According to ML-HSE06, manganese at the lanthanum position in monoclinic LaTa$_{3}$O$_{9}$ (space group C2/m, #12) (remark: further charges may be stable) has a transition level above valence band (+1/0) of 0.72 eV.
According to ML-HSEsol, Ca2HgTe3 (space group Cmc21) (remark: without LO-TO splitting) has a highest zone-center phonon of 200 cm-1.
At the ML-HSE06 level, monoclinic Ca$_{2}$TiGeO$_{6}$ (space group P2$_{1}$/c, #14) shows an electronic permittivity of 4.35.
At the ML-r2SCAN with HSE06's shift level, amorphous Sn80Ga8In8Ti4 oxide (remark: a learned potential made the glass; this method failed a lab check) shows an estimated Tauc gap of 2.38 eV.
According to ML-r²SCAN, trigonal ReSi$_{7}$Os$_{3}$W$_{6}$ (space group P3m1, #156) has a plasma energy in r2SCAN of 3.60 eV.
According to ML-r2SCAN+rVV10 with HSE06 band edges, a sulfur self-interstitial in tetragonal MgBe$_{4}$S$_{5}$ (space group I$\bar{4}$, #82) (remark: further charges may be stable) has a transition level above valence band (+1/0) of 0.75 eV.
According to ML-r2SCAN with HSE06 band edges, TaNi$_{2}$ deposited on cadmium selenide (10$\bar{1}$0) (remark: this method failed a lab check) has an electron barrier of -0.08 eV.
According to ML-HSE06, Cr8PtRh3S16 (space group P4/mmm) has an estimated band gap of 0.00 eV.